Formula	Space group	Case	Method	Remark	Result
Ba₂GeSe₂S₂	Pn3̄m	-	ML-r2SCAN0	-	electronic permittivity 4.82
Ag₂O(110)/InAs(110), fit 3	-	-	ML-r2SCAN+rVV10 with HSE06 band edges	-	valence offset (film less substrate) -0.47 eV
amorphous Zr75Ni25 oxynitride with 12% N	-	-	ML-r2SCAN+rVV10	a learned potential made the glass	Young's modulus 137 GPa
HfZr₅Pd₆(101̄) surface	C2/m	-	ML-RPBE	-	adsorption energy of H by RPBE -0.67 eV
Sr2BiV3O11	P-1	I on V's site	ML-r2SCAN with HSE06 band edges	further charges may be stable	transition level above valence band (0/-1) 2.83 eV
YAg(110)/Ag₃Sn(001)	-	-	ML-r2SCAN+rVV10	this method failed a lab check	work of separation 2.16 J/m²
Ni₃Sb contact on GaN(0001)	-	-	ML-r2SCAN with HSE06 band edges	this method failed a lab check	electron barrier 0.78 eV
PdAs₂ contact on GaN(101̄0)	-	-	ML-r2SCAN with HSE06 band edges	this method failed a lab check	electron barrier 1.22 eV
Nd₂O₂S(0001)/hexagonal BN(0001)	-	-	ML-r2SCAN+rVV10	this method failed a lab check	work of separation 0.38 J/m²
amorphous hafnium aluminum tungsten oxide (Hf₀.₃₉Al₀.₃₁W₀.₃O₂.₁₄₅)	-	-	ML-r2SCAN+rVV10	a learned potential made the glass	Young's modulus 89 GPa
CaAlC₂(221̄) surface	P2₁/m	-	ML-r2SCAN+rVV10	-	surface energy 1.14 J/m2
Be₃B₆Se₄S₈	I4̄	-	ML-r2SCAN+rVV10	-	predicted band gap 2.54 eV
amorphous Co74Zr26	-	-	ML-r2SCAN	a learned potential made the glass; the modulus is about 15% above a fully relaxed glass's	Young's modulus 128 GPa
CuGeO₂(110) surface	P2₁	-	ML-r2SCAN+U	-	ionization potential 5.48 eV
AlTi3S6	P6322	-	ML-HSE06	-	formation energy -1.47 eV/atom
lead iodate	P2₁	-	ML-r2SCAN+rVV10	-	formation energy -0.67 eV/atom
CsLiCdSe₂	I4̄m2	-	ML-r2SCAN	-	mean lattice thermal conductivity with one isotope of each element at 300 K by the Boltzmann equation in r2SCAN 1.33 W/(m K)
tetragonal strontium magnesium tungstate	-	-	ML-HSE06	-	electronic permittivity 3.89
Ge₂SiO₆	C2/c	Cu in an interstitial position, defect formation energy minimized over growth conditions	ML-r2SCAN with HSE06 band edges	further charges may be stable	formation energy with Fermi level in mid gap 0.75 eV
interface of Ge with SiGe (21.875% Ge) on a (001) GaAs substrate	-	-	ML-HSE06 with spin–orbit coupling	this method failed a lab check	hole barrier from the first layer into the second 0.49 eV
Mg(0001) on Cu₂ZnSiTe₄(001)	-	-	ML-r2SCAN+rVV10 with HSE06 band edges	this method failed a lab check	electron barrier 0.32 eV
Cu₃MgZn₂GaSiSe₈	P222	-	ML-r2SCAN	-	mean lattice thermal conductivity with one isotope of each element at 300 K by the Boltzmann equation in r2SCAN 4.6 W/(m K)
a-S-Si-Ga (31 at.% Si and 14 at.% Ga, balance S)	-	-	ML-r2SCAN+rVV10	a learned potential made the glass	Young's modulus 29.4 GPa
amorphous tantalum boron silicon oxide (Ta₀.₆₈B₀.₂₅Si₀.₀₇O₂.₂₁₅)	-	-	ML-r2SCAN with HSE06's shift	a learned potential made the glass; this method failed a lab check	predicted Tauc gap 4.82 eV
B₈H₁₂O₄	P1̄	neutral B vacancy, under boron-rich conditions	ML-r2SCAN+rVV10	-	formation energy 1.03 eV
RbCuIr₂S₄(203̄) surface	P2/m	-	ML-r2SCAN+rVV10	-	ionization potential 3.98 eV
La3YSe6	Pnnm	-	ML-r2SCAN+rVV10	-	predicted band gap 0.74 eV
IrPtZn₆	Pmm2	-	ML-r2SCAN	-	formation energy -0.33 eV/atom
CsHg₂Tl₆	Im3̄	-	ML-r2SCAN, quasi-harmonic to first order	-	mean linear thermal expansion at 300 K by r2SCAN 28.8 10⁻⁶/K
GaWRu₂(100) surface	Fm3̄m	-	ML-r2SCAN	-	work function 4.22 eV
crystalline TaAuN₂ gate electrode on a-HfO₂, interfacial oxygen 7 nm⁻²	-	-	ML-r2SCAN	a learned potential made the glass	unrelaxed work of separation 3.66 J/m²
Tl3As5O9	P31m	-	ML-r2SCAN	-	hole mass 2.73 m_e